The following values are all machine-learning estimates of the named functional's results, rather than calculations or measurements. Some random noise has been added.

System: In substituting for Si immediately neighbouring a single vanadium interstitial in SiC (F-43m); functional: ML-HSE06; defect-pair binding energy (all species neutral, positive for attraction): 2.4 eV.
If ML-HSE06 is used for a pair of adjacent defects in rhombohedral LaAlO3 comprising interstitial N and Li on the La sublattice, the resulting association energy (energy released on pairing, with all species neutral) is about 1.64 eV.
For the Ti-on-Zr substitution and As occupying one O site in adjacent positions in the HfZrO4 (Pc) lattice, the ML-HSE06 pair binding energy (neutral charge states, negative if unbound) is 1.2 eV.
ML-HSE06 puts the neutral binding energy (referenced to the two isolated neutral defects, positive if pairing is favoured) for a single Ru atom replacing Ti and a single vanadium atom replacing Sr in adjacent positions in the SrTiO3 lattice at 3.4 eV.
The ML-HSE06 value of the pair binding energy (energy of the isolated neutral defects minus that of the neutral pair) for the Au_B substitutional defect in the first coordination shell of F substituting for As in BAs (F-43m) is 3.4 eV.
Result for the nearest-neighbour pair of one F atom in an interstitial position and an interstitial Co atom in fluorite CeO2, ML-HSE06 level, defect-pair binding energy (all species neutral, positive for attraction): about 2.54 eV.
If you need the defect-defect binding energy for one B atom in place of a host Ge atom as a nearest neighbour of Bi at a site normally held by Ge in rutile GeO2 (remark: all defects neutral), ML-HSE06 gives 3.8 eV.
ML-HSE06 predicts the neutral-pair binding energy (positive when the pair is more stable than its separate neutral parts) for one Pt atom in an interstitial position adjacent to a single Na interstitial in α-quartz SiO2 to be 1.82 eV.
The short answer is that the ML-HSE06 pair binding energy (neutral charge states, negative if unbound) for the Be_Ti substitutional defect paired with Te on the O sublattice at nearest-neighbour distance in tetragonal SrTiO3 is 2.8 eV.
In the case of La substituting for Ga adjacent to the Na_Ga substitutional defect in InGaAs2, the defect binding energy (pair and separate parts all uncharged, positive means bound) from ML-HSE06 is about 0.42 eV.
The ML-HSE06 pair binding energy for substitutional Ni on the W site next to Sr substituting for W in bulk 2H-WSe2 (remark: all defects neutral) is 0.8 eV.
With the ML-HSE06 functional, the neutral complex binding energy for monoclinic ZrO2 containing a single Co atom replacing Zr and P substituting for O as nearest neighbours works out to 3.3 eV.
Result for Sb on the As sublattice with F substituting for As as its nearest neighbour in BAs (F-43m), ML-HSE06 level, neutral-state binding energy: 0.2 eV.
